HfYInN in P$\bar{3}$m1
functional: ML-r²SCAN
interband ε$_{2}$ averaged over 800–2500 nm: 25.4

BaScAu$_{4}$Zn$_{2}$ in R$\bar{3}$m
functional: ML-r²SCAN
interband ε$_{2}$ averaged over 800–2500 nm: 36.5

CaRhIrGe$_{2}$ in I$\bar{4}$m2
functional: ML-r²SCAN
interband ε$_{2}$ averaged over 800–2500 nm: 17.9

Gd4CuC2Br3 in P21/m
functional: ML-r²SCAN
interband ε$_{2}$ averaged over 800–2500 nm: 6.5

YMg14Si in Amm2
functional: ML-r²SCAN
interband ε$_{2}$ averaged over 800–2500 nm: 78.1

Ni$_{2}$Mg$_{3}$ in P6$_{3}$/mmc
functional: ML-r²SCAN
interband ε$_{2}$ averaged over 800–2500 nm: 38.2

CaScNi$_{4}$In$_{2}$ in Pmm2
functional: ML-r²SCAN
interband ε$_{2}$ averaged over 800–2500 nm: 38.7

SrLaMg$_{2}$ in Amm2
functional: ML-r²SCAN
interband ε$_{2}$ averaged over 800–2500 nm: 37.9

Ti$_{3}$Rh$_{2}$Li in P4/mmm
functional: ML-r²SCAN
interband ε$_{2}$ averaged over 800–2500 nm: 42.1

Co$_{5}$Ir$_{5}$Pt$_{2}$ in I4/mcm
functional: ML-r²SCAN
interband ε$_{2}$ averaged over 800–2500 nm: 86.6

Ti$_{2}$Rh$_{3}$Mg in P4/mmm
functional: ML-r²SCAN
interband ε$_{2}$ averaged over 800–2500 nm: 33.9

La$_{17}$Ag$_{3}$Ir$_{3}$PdAu$_{10}$ in R3m
functional: ML-r²SCAN
interband ε$_{2}$ averaged over 800–2500 nm: 40.4

Ti$_{2}$(CN$_{2}$)$_{3}$ in Fm$\bar{3}$m
functional: ML-r²SCAN
interband ε$_{2}$ averaged over 800–2500 nm: 8.6

YP in Fm-3m
functional: ML-r²SCAN
interband ε$_{2}$ averaged over 800–2500 nm: 6.2

Mg$_{2}$ZrCu in P4/mmm
functional: ML-r²SCAN
interband ε$_{2}$ averaged over 800–2500 nm: 33.8

Zr$_{5}$NbB$_{2}$C$_{4}$ in Cmcm
functional: ML-r²SCAN
interband ε$_{2}$ averaged over 800–2500 nm: 24.2

Zn$_{3}$CoAs$_{2}$ in P$\bar{3}$m1
functional: ML-r²SCAN
interband ε$_{2}$ averaged over 800–2500 nm: 17.4

GeTeS in C2/m
functional: ML-r²SCAN+rVV10
interband ε$_{2}$ averaged over 800–2500 nm: 3.7

Ti$_{4}$SiSnGe$_{6}$ in Pmma
functional: ML-r²SCAN
interband ε$_{2}$ averaged over 800–2500 nm: 38.2

ErYAl in P4$_{2}$/nmc
functional: ML-r²SCAN
interband ε$_{2}$ averaged over 800–2500 nm: 35.3

Hf$_{2}$CuRu$_{3}$ in P$\bar{3}$1m
functional: ML-r²SCAN
interband ε$_{2}$ averaged over 800–2500 nm: 42.9

Si$_{6}$RhAg in Pm$\bar{3}$
functional: ML-r²SCAN
interband ε$_{2}$ averaged over 800–2500 nm: 30.5

TlGe$_{5}$Cr$_{4}$ in P4/mmm
functional: ML-r²SCAN
interband ε$_{2}$ averaged over 800–2500 nm: 30.6

Y5Si3P in P63/mcm
functional: ML-r²SCAN
interband ε$_{2}$ averaged over 800–2500 nm: 20.9